# Approximate values from a learned model for known or invented materials (not simulated directly)

We ran ML-r2SCAN with HSE06 band edges on GaAs (110) covered by YRh5 (remark: this method failed a lab check) and found that its n-type barrier height is 0.62 eV.
When the (10-1) surface of Sr2HoPaO6 (P21/c) (from the bulk band edges) is calculated with ML-DFT-HSE06 (remark: 4f levels left out), the E_vac − E_VBM is 6.50 eV.
When K4CdV5O15Cl (P4) is calculated with ML-DFT-r2SCAN, the electronic part of the relative permittivity (ε_el) is 3.47.
When CoTa2Te6 (#12) is calculated with ML-DFT-HSE06, the predicted energy band gap is 0.00 eV.
When the (100) surface plane of Li2ZrBaTe4 (#57) is calculated with ML-DFT-r2SCAN, the oxygen adsorption energy calculated with the r²SCAN functional is 0.37 eV.
We ran ML-DFT-r2SCAN on LaAgAl (C2/m) and found that its G-modulus is 26.0 GPa.
When Ta3W on amorphous Al2O3 is calculated with ML-DFT-r2SCAN (remark: a learned potential made the glass; this method failed a lab check), the EWF is 3.89 eV.
We ran ML-DFT-r2SCAN on KLuZnS3 (#2) and found that its predicted energy band gap is 3.05 eV.
When ML phosphorene on a Ca2N electrode is calculated with ML-r2SCAN+rVV10, the rigid work of separation is 1.83 J/m2.
We ran ML-r2SCAN+rVV10 on ML phosphorene on an In (001) electrode and found that its rigid work of separation is 0.47 J/m2.
We ran ML-r2SCAN+rVV10 on C15H14AlTl2O4 (P-1) and found that its bulk modulus K is 13.7 GPa.
When O-terminated diamond (110) covered by AuCu3 is calculated with ML-DFT-r2SCAN, the interface energy is 2.19 J/m2.